Rough figures, taken from calculations and perturbed at random.

Turning to a Sn–H defect pair (Sn_Si–H_i) in diamond cubic silicon (No. 227), the approximate HSE06 metastable transition level below conduction band (+1/0) amounts to 0.4 eV.
Question: For a Sr–Sr defect pair (Sr_Zr–Sr_Zr) in baddeleyite (zirconium dioxide) (remark: the host may rearrange around Sr_Zr–Sr_Zr(0)), what is the metastable transition level above valence band (0/-1) in approximate HSE06? Answer: about 1.69 eV.
Density functional theory with approximate HSE06 puts the binding energy (positive if they attract) (Fermi level at the valence band's top) for a B–C defect pair (B_N–C_N) in h-boron nitride (remark: B_N–C_N(+3) may not be converged; B_N(+1) may not be converged) at 2.21 eV.
According to approximate r2SCAN, the segregation energy (from the interior of Ge) for interstitial chlorine at the interface of germanium grown on (001)-oriented silicon (0.84×10¹⁴ per cm²) (remark: another sort of site lies lower) equals about -0.3 eV.
Going by approximate HSE06, the conduction band offset (Si0.5Ge0.5 less Si) for the Si0.5Ge0.5/Si(110) interface (remark: the alloy is an ordered stand-in) should be about -0.06 eV.
Approximate HSE06 puts the migration barrier (in all three dimensions) for diffusion of interstitial Br in tetragonal STO (q = +1) (remark: The lowest form's or the saddle's largest moves, in the smaller cell and then in HSE06, add up to over 0.8 Å, so HSE06's value is less sure) at about 1.1 eV.
The approximate r2SCAN functional places the migration barrier (in all three dimensions) for diffusion of interstitial P in wurtzite beryllium oxide (q = -1) at 1.07 eV.
Density functional theory with approximate HSE06 puts the metastable transition level below conduction band (+2/+1) for In on Hf's site next to N on O's site in monoclinic HfO2 (P21/c) at about 4.33 eV.
When orthorhombic Ca2Ge (001) with a hexagonal Ta2AlC (0001) overlayer (remark: this method failed a lab check: a barrier's change between two metals on one substrate) is treated with approximate r2SCAN+rVV10 with HSE06 band edges, the electron barrier is 1.05 eV.
The table lists the approximate r2SCAN+rVV10 with HSE06 band edges hole barrier from the lower sheet into the upper for the SiH/HfNCl vdW heterojunction (remark: this method failed a lab check: barrier for holes) as about -1.97 eV.
If approximate HSE06 + SOC is used for the P-for-Si substitution on the amorphous side of the Ti0.50(Si,Ge)0.50/Si0.5Ge0.5 junction (sample 17, site 3, local environment: 3 Ti, 1 Ge, 2 Si), the resulting segregation energy from the bulk is about -0.8 eV.
The binding energy (positive if they attract) (between neutral defects) for a Sb–vacancy defect pair (Sb_Ge–V_O) in rutile germania, according to approximate HSE06, is about 0.93 eV.
For V_Mo-mediated Pd_Mo diffusion in bcc molybdenum, approximate r2SCAN gives the vacancy formation energy as about 3.06 eV.
The approximate r2SCAN value of the segregation energy (from the interior of GaAs) for S in place of As at the interface of Al0.25Ga0.75As on GaAs(001) (0.78×10¹⁴ per cm²) is about -0.10 eV.
If you need the segregation energy from the bulk for B for Si in plane 1 (site 3, with 3 Co and 2 Si as neighbours) at a contact of amorphous Co0.50Si0.50 on Si, sample 4, approximate r2SCAN (Ansatz, on VASP's structure) gives 0.04 eV.
As for the BiOCl/PtSe2 vdW heterojunction (remark: this method failed a lab check: barrier for holes), the hole barrier from the lower sheet into the upper with approximate r2SCAN+rVV10 with HSE06 band edges comes out at about 2.3 eV.
Q: What is the approximate r2SCAN segregation energy (from the interior of In0.5Ga0.5P) for Sc substituting for Ga or In at the In0.5Ga0.5P/GaAs(001) interface (0.78×10¹⁴ per cm²)? A: about 0.12 eV.
Estimated segregation energy per defect for a 2-fold supercell of the Σ11(113) grain boundary in copper with sulfur replacing the host atom at the most spacious site (approximate r2SCAN): -0.06 eV.
